orthorhombic gadolinium ferrite by ML-HSE06 → ion-clamped dielectric constant 5.13
Ba3Cu2O4F2 in I4/mmm by ML-r2SCAN and HSE06 → static dielectric constant κ 13.9